Interstitial H in RhSbAs [P21/c] (in the growth that favours it most) was studied in ML-r2SCAN with HSE06 band edges (remark: further charges may be stable), where its formation energy with Fermi level in mid gap equals 1.48 eV.

Within ML-r2SCAN with HSE06 band edges, Ag in an interstitial position in BeZrN₂ [P3m1] (under the most favorable growth conditions for the defect) (remark: further charges may be stable) is found to have a formation energy with Fermi level in mid gap of 4.58 eV.

Within ML-r2SCAN+rVV10 with HSE06 band edges, Se vacancy in CsGdCdSe3 [Cmcm] (in the growth that favours it most) (remark: further charges may be stable) is found to have a formation energy with Fermi level in mid gap of 1.39 eV.

Within ML-r2SCAN with HSE06 band edges, a La antisite on the In site in layered perovskite BaLa₂In₂O₇ (under the most favorable growth conditions for the defect) (remark: further charges may be stable) is found to have a formation energy with Fermi level in mid gap of 1.08 eV.